Neural-network predictions for materials that may not exist (not first-principles results).

| compound | symmetry | system | functional | remark | result |
|---|---|---|---|---|---|
| Y9Ni2Sn9Ir3Pd4 | P-62m | - | ML-r2SCAN | - | predicted bandgap 0.0 eV |
| rhombohedral B₄C | R3̄m, No. 166 | Ge on the C site | ML-HSE06 | further charges may be stable | trap level Et − Ev (+1/0) 0.7 eV |
| BaPSe₃ in bilayer form | - | - | ML-r2SCAN+rVV10 | this method failed a lab check | interfacial work of separation 0.25 J/m² |
| tetragonal Cu₃AsTe₄ | I4̄2m, No. 121 | - | ML-r2SCAN | - | plasma energy 2.5 eV |
| monoclinic U₂Nb₂C₃ | C2/m, No. 12 | - | ML-PBEsol | - | ΔHf -0.4 eV per atom |
| rhombohedral Ba₂HfMg₃Fe₃Pt₃ | R3̄m, No. 166 | - | ML-r2SCAN | - | compression modulus 61 GPa |
| Fm3̄m AgBr(100)/P4₂/mnm SnO₂(110) heterojunction, lattice match 2 | - | - | ML-r2SCAN+rVV10 with HSE06 band edges | - | barrier height for holes going from AgBr to SnO₂ 2.3 eV |
| La2AuV7 | P4mm | - | ML-r2SCAN+rVV10 | - | compression modulus 82 GPa |